formula & space group & method & m$_{n}$* parallel to the (001) plane [m_e] \\
\hline
Rb$_{2}$Fr$_{2}$CdSb$_{2}$ & R-3m, No. 166 & ML-r2SCAN+rVV10 & 0.25 \\
ordered Na$_{0.5}$Rb$_{1.5}$WO$_{4}$ & P-3m1, No. 164 & ML-DFT-r2SCAN & 0.8 \\
FeAl2Te4 & I-42m & ML-r2SCAN+rVV10 & 2.0 \\
Cd$_{2}$AtCl$_{3}$ & P-3m1, No. 164 & ML-r2SCAN+U+rVV10 & 0.3 \\